Machine-learning estimates, not calculations

surrogate r²SCAN+rVV10 run on LaPt2(111) with a HoRh(111) overlayer finished: work of separation = 3.14 J/m²
surrogate r²SCAN+rVV10 run on CuAu3(110) with a scandium monosilicide (010) overlayer finished: work of separation = 3.11 J/m²
surrogate r²SCAN+rVV10 run on tin monoxide (001) with a ceria(111) overlayer finished: work of separation = 0.29 J/m²
surrogate r²SCAN+rVV10 run on palladium monotelluride (10-10) with a SmRh(110) overlayer finished: work of separation = 2.01 J/m²